README: all listed values are machine-learned estimates of what the stated method would give and should not be cited as calculations or measurements. Some random noise has been added.

Our ML-predicted HSE06 hybrid DFT estimate of the pair binding energy for neutral pair from neutral constituents (positive = bound) for a P dopant on a Ge site paired with Co at an interstitial site in zinc-blende Si0.5Ge0.5 (ordered mixed crystal) is about 0.7 eV.
For reference, the ML-predicted r2SCAN meta-GGA relaxed interfacial work of separation for a layer of Ru(0001) on a substrate of Hf-ended HfB2(0001) with Cl at an areal density of 13.5 nm^-2 sandwiched between them (remark: not checked against measurements) is about 0.5 J/m2.
The ML-predicted HSE06 hybrid DFT prediction for the binding energy (neutral pair from neutral constituents, positive if bound) of the tungsten-nitrogen pair (W_{i}–N_{Si}) in diamond cubic Si is 1.8 eV.
Turning to the complex formed by a tin-site vacancy and interstitial oxygen in cassiterite (tin(IV) oxide), the ML-predicted HSE06 hybrid DFT binding energy of the complex (positive means attraction) for neutral pair from neutral constituents amounts to about 3.35 eV.
Property: segregation energy (final minus initial energy as the dopant leaves the semiconductor interior for the best interface site); system: a single F interstitial at the Si(100) face beneath a layer of Au3Cu (remark: an idealized interface); ML-predicted r2SCAN meta-GGA value: -0.6 eV.
This section concerns substitutional Cl on the O site next to substitutional Br on the O site in wurtzite OZn (P63mc), whose binding energy (positive if they attract) (between neutral defects) in ML-predicted HSE06 hybrid DFT is about -0.4 eV.
In the case of the Pb(111)/La2SiO5(100) stack with 11.4 B atoms per square nanometre between the layers (remark: this method failed a lab check: a work of adhesion's change between two substrates), the interfacial work of separation from ML-predicted r2SCAN+rVV10 is 1.0 J/m2.
ML-predicted r2SCAN meta-GGA puts the interfacial dopant segregation energy for the Sb_Si substitutional defect at the interface between CaSi and Si(110) (remark: an idealized interface) at -0.9 eV.
For substitutional Mg on the Zr site neighboring substitutional Cu on the Zr site in zircon-type ZrSiO₄, we find the ML-predicted HSE06 hybrid DFT E_bind for neutral pair from neutral constituents (isolated defects minus complex) to be about 0.5 eV.
Method: ML-predicted HSE06 hybrid DFT; property: neutral-interstitial binding energy; structure: Nb at an interstitial site trapped by the vacancy-centred Ga4V cluster in diamond-cubic Ge (Fd-3m); value: 2.4 eV.
Density functional theory with ML-predicted r2SCAN meta-GGA puts the segregation energy (final minus initial energy as the dopant leaves the semiconductor interior for the best interface site) for Mg substituting for Si at the junction of WGe2 and Si(100) (remark: an idealized interface) at about -3.5 eV.
For reference, the ML-predicted HSE06 hybrid DFT binding energy Eb for neutral defects (positive if bound) for interstitial Li next to interstitial Ti in zinc-blende ZnS (F-43m) is 0.50 eV.
Going by ML-predicted r2SCAN meta-GGA, the best-site segregation energy for substitutional Sn on the Ge site at the Ge(110) face beneath a layer of NbSi2 (remark: an idealized interface) should be -0.36 eV.
The ML-predicted HSE06 hybrid DFT value of the neutral-interstitial binding energy for the complex formed when one Ti atom in an interstitial position joins the GeV complex in Si-I is about 3.28 eV.
Note on In on Si's site next to interstitial F in HfSiO4 (I41/amd): E<sub>bind</sub> (neutral defects, energy released on pairing) with ML-predicted HSE06 hybrid DFT is about 1.7 eV.
System: the nitrogen-cobalt pair (N_Si–Coᵢ) in zincblende SiGe (atomically ordered alloy); functional: ML-predicted HSE06 hybrid DFT; binding energy Eb (neutral defects, energy released on pairing): 1.2 eV.
